Estimated by a model fitted to DFT

{"compound": "diamond cubic elemental silicon", "system": "beryllium–phosphorus defect pair (Beᵢ–P_Si)", "method": "estimated HSE06", "binding energy (positive if bound) for Fermi level at the conduction band minimum [eV]": 0.28}
{"compound": "polar orthorhombic hafnium(IV) oxide", "space_group": "Pca2₁, #29", "system": "vacancy–boron defect pair (V_Hf–B_Hf)", "method": "ML-HSE06", "binding energy (positive if bound) for B_Hf⁻¹ + V_Hf⁻¹ → (B_Hf–V_Hf)⁻² [eV]": 0.89}
{"compound": "alpha-Al2O3", "space_group": "R-3c", "system": "Ba on Al's site next to In on Al's site", "method": "ML-HSE06", "binding energy (positive if bound) for Ba_Al⁺¹ + In_Al⁰ → (Ba_Al–In_Al)⁺¹ [eV]": 0.33}
{"compound": "alpha-gallium mononitride", "system": "fluorine–copper defect pair (F_N–Cu_Ga)", "method": "ML-HSE06", "binding energy (positive if bound) for Cu_Ga⁻¹ + F_N⁺² → (Cu_Ga–F_N)⁺¹ [eV]": 1.78}
{"compound": "4H-carborundum", "system": "tin–boron defect pair (Sn_Si–B_Si)", "method": "ML-predicted HSE06", "binding energy (positive if bound) for neutral defects [eV]": 0.24}